Note: every value here is a machine-learned estimate of the named method's result; none was calculated or measured. Some random noise has been added.

The estimated DFT-HSE06 data give the binding energy (positive if they attract) (between neutral defects) for a defect pair of a Hf interstitial defect and a substitutional Na atom (Hfᵢ–Na_Ge) in diamond-cubic germanium as 2.41 eV.
For a single Li interstitial where Mg meets SiGe(001) (remark: an idealized interface), the estimated DFT-r2SCAN dopant segregation energy (best interface site relative to the semiconductor interior, negative if the interface is preferred) is about -1.0 eV.
The entry for the Fe interstitial complexed with the Ag interstitial (Feᵢ–Agᵢ) in ceria (CeO₂) (#225) records the estimated DFT-HSE06 binding energy (positive if they attract) (between neutral defects) as about 0.84 eV.
The bulk-to-interface transfer energy (dopant energy at the best interface site minus that in the semiconductor) obtained with estimated DFT-r2SCAN for one Sb atom in place of a host Si atom at the Y$_{0.8}$Al$_{0.2}$O$_{1.5}$/Si(001) interface (remark: an idealized interface; a learned potential made the glass) is -0.3 eV.
The estimated DFT-r2SCAN functional places the work of separation for the Ir(111)-on-B-type pentoxide-type Ta$_2$O$_5$(111) interface carrying 2.0e14 Cl atoms per square centimetre (remark: not checked against measurements) at 0.06 J/m2.
According to estimated DFT-r2SCAN, the relaxed work of separation for an interface holding H impurities at 3.1e14 cm⁻² between Ta(110) and δ-MoN-type MoN(10$\bar{1}$0) (remark: not checked against measurements) equals 3.2 J/m2.
The entry for the Cr_{i}–Nb_{i} complex in tetragonal germanium(IV) oxide records the estimated DFT-HSE06 binding energy Eb (neutral pair from neutral constituents, positive if bound) as about 0.7 eV.
Going by estimated DFT-HSE06, the total association energy (energy released when the vacancy and all dopants come together, all species neutral) for the vacancy-centred Se2S2V cluster in diamond cubic elemental silicon should be 10.8 eV.
With exchange and correlation described by estimated DFT-r2SCAN, the segregation energy per atom (most stable interface position minus a position inside the semiconductor) for a single Te atom replacing Si at the interface between Pt and Si(001) (remark: an idealized interface) is about -1.76 eV.
Entry for a silver dopant on a germanium site paired with an aluminum interstitial defect in zinc-blende Si0.5Ge0.5 (ordered alloy): estimated DFT-HSE06 association energy (neutral defects, energy cost of separating the pair) = 3.0 eV.
Estimated DFT-HSE06 predicts the association energy for neutral pair from neutral constituents (positive means attraction) for the ruthenium-sulfur pair ($\mathrm{Ru_{Si}}$–$\mathrm{S_{Si}}$) in zinc-blende SiGe (F$\bar{4}$3m, modeled as an ordered alloy) to be 1.7 eV.
If you need the binding energy (positive if they attract) (between neutral defects) for the H_N–Moᵢ complex in aluminum nitride, estimated DFT-HSE06 gives 4.56 eV.
Within estimated DFT-HSE06, the binding energy (positive if they attract) (between neutral defects) for a tantalum–zirconium defect pair (Ta_{i}–Zr_{i}) in diamond-cubic germanium (Fd-3m) comes to about 1.50 eV.
